# Approximate values from a learned model for possibly hypothetical materials (not simulated directly)

* monoclinic GaCdAgTe$_3$ [Cc, no. 9]: ML-hybrid DFT (HSE06) ion-clamped dielectric constant 8.3
* cubic Cs$_2$KAs [Fm-3m, no. 225]: ML-DFT (r2SCAN) high-frequency dielectric constant ε$_∞$ (r2SCAN) 6.59
* monoclinic ZnBa$_3$As$_2$O$_9$ [C2/m, no. 12]: ML-r2SCAN and HSE06 ion-clamped dielectric constant 3.55
* CaMnTi(AsO4)3 [Cc]: ML-hybrid DFT (HSE06) ion-clamped dielectric constant 3.45
* AgZnF5 [C2/c]: ML-hybrid DFT (HSE06) ion-clamped dielectric constant 3.87
* Zn3Cu2B6OsC8 [Pnnm]: ML-DFT (r2SCAN) ion-clamped dielectric constant 10.2
* monoclinic Re$_2$CrCa$_2$S$_{12}$ [P2/m, no. 10]: ML-DFT (r2SCAN) high-frequency dielectric constant ε$_∞$ (r2SCAN) 7.34
* monoclinic W$_2$SrO$_7$ [P2$_1$/c, no. 14]: ML-r2SCAN0 ion-clamped dielectric constant 3.60
* monoclinic NbGaMg$_2$O$_6$ [P2$_1$/c, no. 14]: ML-r2SCANh ion-clamped dielectric constant 4.15
* trigonal Sc$_3$SBr$_7$ [P3m1, no. 156]: ML-r2SCAN and r2SCAN+rVV10 ion-clamped dielectric constant 4.19
* monoclinic BiSrNaO$_3$ [P2$_1$/c, no. 14]: ML-DFT (r2SCAN) ion-clamped dielectric constant 3.80
* Mg3TeSe2 [Cmcm]: ML-DFT (r2SCAN) high-frequency dielectric constant ε$_∞$ (r2SCAN) 5.95
* tetragonal Nb$_2$Mn$_3$O$_8$ [I4$_1$/a, no. 88]: ML-hybrid DFT (HSE06) ion-clamped dielectric constant 4.79
* triclinic CuMgYSrTe$_3$Se [P1, no. 1]: ML-r2SCAN and r2SCAN+rVV10 ion-clamped dielectric constant 7.61
* apatite-type SVAP: ML-HSE06, on the structure from r2SCAN ion-clamped dielectric constant 3.04
* rhombohedral V$_2$CaMg$_2$O$_8$ [R-3m, no. 166]: ML-hybrid DFT (HSE06) ion-clamped dielectric constant 3.51
* cubic francium chloride [Fm-3m, no. 225]: ML-DFT (r2SCAN) ion-clamped dielectric constant 2.46
* triclinic C$_7$H$_6$N$_6$O$_6$ [P-1, no. 2]: ML-hybrid DFT (HSE06) ion-clamped dielectric constant 2.99
* monoclinic GeSe$_{15}$S$_{32}$ [Cm, no. 8]: ML-DFT (r2SCAN) high-frequency dielectric constant ε$_∞$ (r2SCAN) 6.51
* FrAu [Pm-3m]: ML-DFT (r2SCAN) ion-clamped dielectric constant 5.49
* triclinic Bi$_2$AgCa$_2$KSe$_3$S$_3$ [P-1, no. 2]: ML-DFT (r2SCAN) ion-clamped dielectric constant 7.93
* trigonal Ga$_2$Al$_2$Sc$_6$SiS$_{17}$ [P3, no. 143]: ML-DFT (r2SCAN) ion-clamped dielectric constant 6.45
* monoclinic C$_9$H$_7$NOS$_2$ [P2$_1$/c, no. 14]: ML-r2SCANh ion-clamped dielectric constant 3.26
* trigonal VInTeO$_6$ [P-31c, no. 163]: ML-hybrid DFT (HSE06) ion-clamped dielectric constant 4.68
* rock-salt lead polonide: ML-HSE06, on the structure from r2SCAN+rVV10 ε$_∞$ (HSE06) 30.3
* triclinic SrNaBa$_2$Cs$_2$P$_3$O$_{12}$ [P-1, no. 2]: ML-HSE06, on the structure from r2SCAN+U ion-clamped dielectric constant 2.67
* monoclinic VBiO$_5$ [C2/c, no. 15]: ML-hybrid DFT (HSE06) ion-clamped dielectric constant 4.42
* Cu2Be2GeO5 [P-1]: ML-DFT (r2SCAN) ion-clamped dielectric constant 4.48
* trigonal Nb$_2$LiNa$_4$HO$_8$ [P312, no. 149]: ML-DFT (r2SCAN) high-frequency dielectric constant ε$_∞$ (r2SCAN) 3.25
* rhombohedral Sc$_4$Mg$_3$O$_9$ [R3, no. 146]: ML-DFT (r2SCAN) ion-clamped dielectric constant 3.89
* orthorhombic Al$_2$ZnAs$_2$Te [Pmn2$_1$, no. 31]: ML-DFT (r2SCAN) ion-clamped dielectric constant 8.3
* triclinic ScLa$_{15}$Si$_{24}$O$_{72}$ [P1, no. 1]: ML-r2SCAN and HSE06 ion-clamped dielectric constant 2.94